- Cd2SeTe [P-4m2], In substitutional on Cd (In_{Cd}): an ML model of the study of a defect (r2SCAN+rVV10, against HSE06's band edges, with one trapped carrier's self-interaction removed) (remark: further charges may be stable) E_f(defect) at EF = (EV + EC)/2 for the most favorable chemical potentials -0.28 eV
- AgCu(NH3)4(SCN)3 [C2/m]: ML-r2SCAN+rVV10 effective mass (holes) 8.5 m_0
- La8Ti5ReO24 [R-3], (11-23) surface: ML-r2SCAN+U surface energy σ 1.19 J/m²
- CaF4Pd [Fddd]: ML-r²SCAN estimated bandgap energy 1.54 eV